ML-r2SCAN+rVV10 predicts that cubic HfRu(110) covered by tetragonal TaO2(110) (remark: this method failed a lab check) has a work of separation per unit area of 2.79 J/m².

ML-r2SCAN+rVV10 predicts that Fd-3m MgAl2O4(110) on P3221 SiO2(01-11) (remark: this method failed a lab check) has a work of separation per unit area of 2.56 J/m².

ML-r2SCAN+rVV10 predicts that rhombohedral LiCoO2(10-14) covered by cubic ZnS(110) (remark: this method failed a lab check) has a work of separation per unit area of 0.65 J/m².

ML-r2SCAN+rVV10 gives orthorhombic perovskite NdScO3(100) covered by cubic SrF2(110) (remark: this method failed a lab check) a work of separation per unit area of 1.04 J/m².

ML-r2SCAN+rVV10 predicts that P2/c MgWO4(010) on P-3m1 HfSe2(0001) (remark: this method failed a lab check) has a work of separation per unit area of 0.31 J/m².

ML-r2SCAN+rVV10 gives tetragonal Zr9S2(001) covered by cubic LaPb3(111), fit 3 (remark: this method failed a lab check) a work of separation per unit area of 2.33 J/m².

ML-r2SCAN+rVV10 gives cubic Ca3BiN(110) covered by orthorhombic BaB2Se6(001) (remark: this method failed a lab check) a work of separation per unit area of 0.65 J/m².

ML-r2SCAN+rVV10 predicts that P-6m2 GaSe(0001) on Im-3m W(111) (remark: this method failed a lab check) has a work of separation per unit area of 1.39 J/m².

ML-r2SCAN+rVV10 gives I41/amd TiO2(112) on F-43m InSb(110) (remark: this method failed a lab check) a work of separation per unit area of 0.32 J/m².

ML-r2SCAN+rVV10 gives rhombohedral InSe(0001) covered by tetragonal BaO2(001) (remark: this method failed a lab check) a work of separation per unit area of 0.30 J/m².

ML-r2SCAN+rVV10 gives trigonal La2O3(0001) covered by CsCl-type TbMg(111) (remark: this method failed a lab check) a work of separation per unit area of 1.44 J/m².

ML-r2SCAN+rVV10 predicts that Pmc21 ScAlN2(010) [wurtzite (10-10)] on Pm-3m CuAu3(110) (remark: this method failed a lab check) has a work of separation per unit area of 2.28 J/m².

ML-r2SCAN+rVV10 predicts that cubic KBr(100) covered by tetragonal Bi2O2Te(101) (remark: this method failed a lab check) has a work of separation per unit area of 0.28 J/m².

ML-r2SCAN+rVV10 gives orthorhombic PtSi(011) covered by hexagonal Hf(10-10), fit 2 (remark: this method failed a lab check) a work of separation per unit area of 4.01 J/m².

ML-r2SCAN+rVV10 gives tetragonal Dy2O2Te(103) covered by rhombohedral TlBiS2(10-14), fit 2 (remark: this method failed a lab check) a work of separation per unit area of 0.85 J/m².

ML-r2SCAN+rVV10 gives Sc5Ni3(10-10) (P63/mcm) covered by cubic Mo3Si(100) (remark: this method failed a lab check) a work of separation per unit area of 3.94 J/m².

ML-r2SCAN+rVV10 predicts that tetragonal CuAlS2(110) covered by orthorhombic AgCu2PS4(010), fit 3 (remark: this method failed a lab check) has a work of separation per unit area of 0.49 J/m².

ML-r2SCAN+rVV10 gives orthorhombic Na2PtO2(011) covered by hexagonal LiPd(10-10) (remark: this method failed a lab check) a work of separation per unit area of 1.02 J/m².

ML-r2SCAN+rVV10 gives orthorhombic ScAlN2(110) [wurtzite (10-10)] covered by face-centered cubic Al(111) (remark: this method failed a lab check) a work of separation per unit area of 1.79 J/m².

ML-r2SCAN+rVV10 predicts that rhombohedral RbPrSe2(10-14) covered by orthorhombic CrB(111), fit 3 (remark: this method failed a lab check) has a work of separation per unit area of 1.02 J/m².

ML-r2SCAN+rVV10 predicts that cubic BaZrO3(100) covered by MAX-phase Ti2GaN(0001) (remark: this method failed a lab check) has a work of separation per unit area of 2.14 J/m².

ML-r2SCAN+rVV10 gives tetragonal BPO4(100) covered by SiO2(001) (I-42d) (remark: this method failed a lab check) a work of separation per unit area of 1.99 J/m².

ML-r2SCAN+rVV10 predicts that cubic Cu3TaS4(110) covered by monoclinic Al2Ge2O7(110) (remark: this method failed a lab check) has a work of separation per unit area of 0.71 J/m².

ML-r2SCAN+rVV10 gives P63/mmc WSe2(0001) on Pm-3m CsPbBr3(100) (remark: this method failed a lab check) a work of separation per unit area of 0.27 J/m².

ML-r2SCAN+rVV10 predicts that cubic NdSe(100) covered by hexagonal Cr2AlC(0001) (remark: this method failed a lab check) has a work of separation per unit area of 2.22 J/m².

ML-r2SCAN+rVV10 gives InSe(0001) (P63/mmc) covered by trirutile ZnSb2O6(100) (remark: this method failed a lab check) a work of separation per unit area of 0.26 J/m².

ML-r2SCAN+rVV10 predicts that rhombohedral NaHoS2(10-14) covered by cubic CoGa(110) (remark: this method failed a lab check) has a work of separation per unit area of 0.87 J/m².

ML-r2SCAN+rVV10 gives tetragonal Ga2Te5(101) covered by orthorhombic RbO(011) (remark: this method failed a lab check) a work of separation per unit area of 0.34 J/m².

ML-r2SCAN+rVV10 predicts that orthorhombic RbO(001) covered by NaCl-type InTe(111), fit 2 (remark: this method failed a lab check) has a work of separation per unit area of 0.41 J/m².

ML-r2SCAN+rVV10 gives cubic SrPd2(100) covered by cubic MgS(100) (remark: this method failed a lab check) a work of separation per unit area of 1.13 J/m².

ML-r2SCAN+rVV10 predicts that Pnma Li3PO4(101) on I41md NbAs(001) (remark: this method failed a lab check) has a work of separation per unit area of 1.45 J/m².

ML-r2SCAN+rVV10 gives orthorhombic InS(010) covered by hexagonal close-packed Os(0001) (remark: this method failed a lab check) a work of separation per unit area of 2.69 J/m².